Task: estimate the ML-r²SCAN+D3 result for amorphous As22Ge12Sb11S46Se9 (remark: a learned potential made the glass).
Answer: estimated electronic gap not counting tail states 1.96 eV

Task: estimate the ML-r²SCAN+D3 result for a-Se0.66Te0.15As0.14Ge0.05 (remark: a learned potential made the glass).
Answer: estimated electronic gap not counting tail states 1.42 eV

Q: What does ML-DFT-r2SCAN give for a-Mg0.65Al0.21Si0.14O1.25 (remark: a learned potential made the glass)?
A: The estimated bandgap energy with band tails included is 3.75 eV.

Task: estimate the ML-DFT-HSE06 result for amorphous silicon magnesium oxynitride (Si0.8Mg0.2O1.447N0.236) (remark: a learned potential made the glass).
Answer: estimated bandgap energy with band tails included 4.81 eV

Q: What does ML-DFT-HSE06 give for a-Al0.55Si0.26Ta0.19O1.82 (remark: a learned potential made the glass)?
A: The estimated bandgap energy with band tails included is 5.08 eV.

Q: What does ML-DFT-r2SCAN give for amorphous Sr-Si-Sc-O (cation ratio Sr:Si:Sc = 71:20:9) (remark: a learned potential made the glass)?
A: The estimated bandgap energy with band tails included is 3.50 eV.

Task: estimate the ML-DFT-HSE06 result for a-Te0.53Ge0.2Al0.2Sb0.07 (remark: a learned potential made the glass).
Answer: estimated electronic gap not counting tail states 1.58 eV

Task: estimate the ML-r²SCAN+D3 result for a-Se0.69Si0.31 (remark: a learned potential made the glass).
Answer: estimated electronic gap not counting tail states 2.38 eV

Q: What does ML-DFT-HSE06 give for amorphous La42Zr30Sb28 oxide (remark: a learned potential made the glass)?
A: The estimated bandgap energy with band tails included is 4.58 eV.

Q: What does ML-r²SCAN+D3 give for a-Te0.77Ga0.17Ge0.04Sb0.02 (remark: a learned potential made the glass)?
A: The estimated electronic gap not counting tail states is 0.93 eV.

Q: What does ML-DFT-HSE06 give for amorphous As75Al25 oxide (remark: a learned potential made the glass)?
A: The estimated bandgap energy with band tails included is 4.61 eV.

Task: estimate the ML-DFT-r2SCAN result for a-Si0.85Ta0.15O2.08 (remark: a learned potential made the glass).
Answer: estimated bandgap energy with band tails included 4.47 eV

Q: What does ML-DFT-HSE06 give for a-As0.54S0.36Ge0.1 (remark: a learned potential made the glass)?
A: The estimated electronic gap not counting tail states is 2.11 eV.

Task: estimate the ML-DFT-HSE06 result for a-Al0.32Si0.27Sr0.25Ti0.16O1.59 (remark: a learned potential made the glass).
Answer: estimated bandgap energy with band tails included 4.84 eV

Task: estimate the ML-r²SCAN+D3 result for a-Sb0.37Si0.3Te0.25Se0.08 (remark: a learned potential made the glass).
Answer: estimated electronic gap not counting tail states 1.10 eV

Task: estimate the ML-DFT-r2SCAN result for a-La0.62Si0.2Sc0.18O1.6 (remark: a learned potential made the glass).
Answer: estimated bandgap energy with band tails included 4.17 eV

Task: estimate the ML-DFT-HSE06 result for amorphous Sb15Si11S69Se5 (remark: a learned potential made the glass).
Answer: estimated electronic gap not counting tail states 2.44 eV

Task: estimate the ML-DFT-HSE06 result for amorphous silicon aluminum oxynitride (Si0.93Al0.07O1.454N0.341) (remark: a learned potential made the glass).
Answer: estimated bandgap energy with band tails included 5.06 eV

Task: estimate the ML-DFT-HSE06 result for amorphous silicon strontium lanthanum oxynitride (Si0.61Sr0.34La0.05O1.149N0.324) (remark: a learned potential made the glass).
Answer: estimated bandgap energy with band tails included 4.37 eV

Task: estimate the ML-DFT-HSE06 result for a-Al0.62Si0.18Sc0.15Sr0.05O1.56 (remark: a learned potential made the glass).
Answer: estimated bandgap energy with band tails included 5.48 eV

Task: estimate the ML-DFT-r2SCAN result for amorphous Ta58Sr22La12Si8 oxide (remark: a learned potential made the glass).
Answer: estimated bandgap energy with band tails included 3.93 eV

Task: estimate the ML-r²SCAN+D3 result for amorphous Sb27Se73 (remark: a learned potential made the glass).
Answer: estimated electronic gap not counting tail states 0.98 eV

Task: estimate the ML-DFT-r2SCAN result for amorphous Si86Ti14 oxynitride with 23% N (remark: a learned potential made the glass).
Answer: estimated bandgap energy with band tails included 2.13 eV

Task: estimate the ML-DFT-HSE06 result for amorphous Se89Ta11 oxide (remark: a learned potential made the glass).
Answer: estimated bandgap energy with band tails included 4.14 eV

Task: estimate the ML-DFT-r2SCAN result for amorphous Al39La35Si26 oxide (remark: a learned potential made the glass).
Answer: estimated bandgap energy with band tails included 4.35 eV

Q: What does ML-DFT-r2SCAN give for amorphous magnesium silicon tantalum aluminum oxynitride (Mg0.35Si0.31Ta0.24Al0.1O0.86N0.573) (remark: a learned potential made the glass)?
A: The estimated bandgap energy with band tails included is 2.81 eV.

Q: What does ML-DFT-HSE06 give for a-As0.57Te0.23Si0.12S0.08 (remark: a learned potential made the glass)?
A: The estimated electronic gap not counting tail states is 1.66 eV.

Task: estimate the ML-DFT-HSE06 result for a-Se0.53Te0.32Si0.15 (remark: a learned potential made the glass).
Answer: estimated electronic gap not counting tail states 1.88 eV

Task: estimate the ML-DFT-HSE06 result for a-Sc0.71Ga0.29Ox (remark: a learned potential made the glass).
Answer: estimated bandgap energy with band tails included 4.85 eV

Task: estimate the ML-r²SCAN+D3 result for a-S0.67As0.25Si0.08 (remark: a learned potential made the glass).
Answer: estimated electronic gap not counting tail states 2.33 eV

Q: What does ML-DFT-HSE06 give for a-Se0.88Si0.09Ga0.03 (remark: a learned potential made the glass)?
A: The estimated electronic gap not counting tail states is 2.25 eV.

Q: What does ML-DFT-r2SCAN give for amorphous Sb67Sc33 oxynitride with 33% N (remark: a learned potential made the glass)?
A: The estimated bandgap energy with band tails included is 2.16 eV.